Approximate values from a learned model for materials that may not exist

amorphous Nb63Bi37 oxide by ML-r²SCAN with HSE06's shift (remark: a learned potential made the glass; this method failed a lab check) -> estimated Tauc gap 3.84 eV
Co4Pt3Al2 [P-3m1], (0001) surface by ML-r²SCAN -> E_surf 1.30 J/m^2
Pd2ZrSi [Cmcm, #63], (110) surface by ML-r²SCAN -> vacuum work function 3.88 eV
Ir(001)/C(111) (diamond type) stack by ML-r²SCAN+rVV10 with HSE06 band edges -> n-type barrier height 4.08 eV
BaAcPt10 [Pmmm, #47] by ML-r²SCAN -> estimated bandgap 0.00 eV
junction between β-Al1.5In0.5O3 and β-Ga2O3 grown on β-Al0.25Ga1.75O3(−201) by an ML model of a dielectric-dependent hybrid + SOC (remark: this method failed a lab check) -> conduction-band offset (second layer minus the first layer) -0.98 eV
glassy (Ta2O5)0.465(Al2O3)0.211(TiO2)0.246(P2O5)0.079 by ML-r²SCAN+rVV10 (remark: a learned potential made the glass) -> material density 5.79 g/cc
BiInTe [Pnma], Ba on Bi's site by ML-r²SCAN with HSE06 band edges (remark: further charges may be stable) -> (+1/0) thermodynamic transition level above the valence band edge 0.33 eV
amorphous Si75La25 oxynitride with 32% N by ML-r²SCAN (remark: a learned potential made the glass) -> total dielectric constant (electronic + ionic) 10.8
Na3Li3Lu2B4O12 [C2, #5] by ML-HSE -> estimated bandgap 5.80 eV
TaTcBe4 [F-43m, #216] by ML-r²SCAN -> modulus of rigidity 163 GPa
TaNbRhAu [P-4m2, #115] by ML-r²SCAN -> estimated bandgap 0.00 eV
(NO2)8PaSb7F48 [Immm, #71] by ML-r²SCAN -> ΔEf -1.88 eV/atom
Mg0.6Hf0.4Se0.85N0.37/SiGe gate stack by ML-r²SCAN with hybrid band edges (remark: a learned potential made the glass; this method failed a lab check) -> ΔEc (barrier for electrons) 1.33 eV
glassy Si5Sb12Se82S1 (at.%) by ML-r²SCAN+rVV10 (remark: a learned potential made the glass) -> formation energy relative to the pure elements -0.04 eV/atom
CaMg2AsP [P3m1], (01-12) surface, from the bulk band edges by ML-HSE -> E_vac − E_VBM 4.35 eV
Tl(0001) on Ta2O5(110) (B-type pentoxide structure) by ML-r²SCAN+rVV10 (remark: this method failed a lab check) -> interfacial cleavage energy 0.62 J/m^2
bilayer NbS4I by ML-r²SCAN+rVV10 (remark: this method failed a lab check) -> reversible work of separation per unit interface area 0.250 J/m^2
K(110) on ZrSiO4(101) (zircon structure) by ML-r²SCAN+rVV10 with HSE06 band edges -> n-type barrier height 1.70 eV
amorphous Si85Sc15 oxynitride with 30% N by an ML model of a learned potential -> mass density ρm 2.69 g/cc
Pd3Mg11 [Immm, #71] by ML-r²SCAN -> room-temperature resistivity 10.5 μΩ-cm
Li3YAs2 [Pmn2_1, #31], (100) surface by ML-r²SCAN -> E_surf 0.74 J/m^2
SiTiO4 [C2/m, #12], (10-1) surface by ML-RPBE -> DFT-RPBE adsorption energy E_ads of H 0.16 eV
Th2Zn2Sn [P4/mbm], (301) surface by ML-r²SCAN+rVV10 -> E_surf 1.43 J/m^2